# Values estimated by a neural network (not calculations)

Within an ML model of a dielectric-dependent hybrid + SOC, the Sr0.5Ca0.5TiO3/Ba0.5Pb0.5TiO3 heterojunction grown on PbTiO3(001) (remark: this method failed a lab check) is found to have a band offset CBM(second layer) − CBM(first layer) of -0.26 eV.
β-Al1.5In0.5O3/β-Al0.25In0.25Ga1.5O3 on β-Al0.5In0.25Ga1.25O3(−201) was studied in an ML model of a dielectric-dependent hybrid + SOC (remark: this method failed a lab check), where its band offset CBM(second layer) − CBM(first layer) equals -0.89 eV.
the β-Ga2O3/β-Al0.25Ga1.75O3 heterojunction grown on β-Al1.25In0.25Ga0.5O3(001) was studied in an ML model of a dielectric-dependent hybrid + SOC (remark: this method failed a lab check), where its band offset CBM(second layer) − CBM(first layer) equals 0.20 eV.
β-Al1.5Ga0.5O3/β-AlGaO3 on β-AlIn0.25Ga0.75O3(001) was studied in an ML model of a dielectric-dependent hybrid + SOC (remark: this method failed a lab check), where its band offset CBM(second layer) − CBM(first layer) equals -0.38 eV.
the K0.5Ag0.5NbO3/Sr0.5Pb0.5TiO3 heterojunction grown on K0.5Ag0.5TaO3(001) was studied in an ML model of a dielectric-dependent hybrid + SOC (remark: this method failed a lab check), where its band offset CBM(second layer) − CBM(first layer) equals 0.54 eV.
the BiSc0.75In0.25O3/NaSbO3 heterojunction grown on SrTiO3(001) was studied in an ML model of a dielectric-dependent hybrid + SOC (remark: this method failed a lab check), where its band offset CBM(second layer) − CBM(first layer) equals -1.90 eV.
Within an ML model of a dielectric-dependent hybrid + SOC, β-Al0.5In0.25Ga1.25O3/β-Al1.5In0.5O3 on β-Ga2O3(−201) (remark: this method failed a lab check) is found to have a band offset CBM(second layer) − CBM(first layer) of 0.73 eV.
the β-Al1.25Ga0.75O3/β-Al1.5In0.5O3 heterojunction grown on β-AlIn0.5Ga0.5O3(010) was studied in an ML model of a dielectric-dependent hybrid + SOC (remark: this method failed a lab check), where its band offset CBM(second layer) − CBM(first layer) equals -0.42 eV.
the Sr0.5Ca0.5SnO3/Ba0.5Pb0.5Hf0.25Ti0.75O3 heterojunction grown on Ca0.5Pb0.5HfO3(001) was studied in an ML model of a dielectric-dependent hybrid + SOC (remark: this method failed a lab check), where its band offset CBM(second layer) − CBM(first layer) equals -0.38 eV.
Within an ML model of a dielectric-dependent hybrid + SOC, the β-Al1.5In0.25Ga0.25O3/β-Al0.5In0.25Ga1.25O3 heterojunction grown on β-Ga2O3(−201) (remark: this method failed a lab check) is found to have a band offset CBM(second layer) − CBM(first layer) of -0.72 eV.
Within an ML model of a dielectric-dependent hybrid + SOC, the SrHfO3/LaLuO3 heterojunction grown on GdScO3(001) (remark: this method failed a lab check) is found to have a band offset CBM(second layer) − CBM(first layer) of 1.14 eV.
Within an ML model of a dielectric-dependent hybrid + SOC, SrSn0.25Ti0.75O3/AgTaO3 on Sr0.5Pb0.5ZrO3(001) (remark: this method failed a lab check) is found to have a band offset CBM(second layer) − CBM(first layer) of 0.10 eV.